Ti7Ru3CO13 (Cm) by ML-r2SCAN meta-GGA => shear modulus 73 GPa
HoPtB (R3) by ML-r2SCAN meta-GGA => shear modulus 48 GPa
ScGaPd3Se3 (P6_3mc, No. 186) by ML-DFT (PBEsol) => shear modulus 25 GPa
Hf9S8 (Fm-3m, No. 225) by ML-r2SCAN meta-GGA => shear modulus 56 GPa
KPt2S3 (R-3m, No. 166) by ML-r2SCAN+rVV10 => shear modulus 19 GPa
KSr2Nb3Mg8In5 (P4/mmm, No. 123) by ML-r2SCAN meta-GGA => shear modulus 22 GPa
Li2PdSb (Fmm2, No. 42) by ML-r2SCAN+rVV10 => shear modulus 27 GPa
MoPd4Si (P2/m, No. 10) by ML-r2SCAN meta-GGA => shear modulus 64 GPa